Predictions of a model fitted to DFT for real and hypothetical materials

1. monoclinic ScSnF7 (P21/c, no. 14): ML-r2SCAN ε(0) 7.2
2. orthorhombic Ca3CrO6 (Cmc21, no. 36): ML-r2SCAN ε(0) 11.0
3. Sr3ErRhS6 (R-3c): ML-r2SCAN ε(0) 13.6
4. orthorhombic Rb2P2S6 (Immm, no. 71): ML-r2SCAN ε(0) 6.15
5. orthorhombic CaAlFeS3 (Cmcm, no. 63): ML-r2SCAN ε(0) 17.5
6. hexagonal FrSnAs (P63mc, no. 186): ML-r²SCAN and r²SCAN+rVV10 ε(0) 13.1
7. NaFeMo2O8 (C2/c): ML-r²SCAN+U and HSE06 ε(0) 9.4
8. monoclinic AgGaSn2Se6 (Cc, no. 9): ML-HSEsol ε(0) 9.5
9. rhombohedral LaBe3CrGa6O15 (R3m, no. 160): ML-r²SCAN+U, with HSE06's ε∞ ε(0) 14.5
10. Hf(HPO3)2 (P-3m1): ML-r²SCAN+U, with HSE06's ε∞ ε(0) 7.0
11. tetragonal K2PdBr4 (P4/mmm, no. 123): ML-r²SCAN and r²SCAN+rVV10 ε(0) 4.90
12. triclinic Li24FeNb7O28 (P1, no. 1): ML-r2SCAN ε(0) 18.9